Values estimated by a neural network for possibly hypothetical materials (not calculations)

ML-r²SCAN+rVV10 run on aluminum monotelluride (Fm-3m) finished: ωp = 7.02 eV
ML-DFT-r2SCAN run on Zr8FeRh3 (C222) finished: ωp = 2.48 eV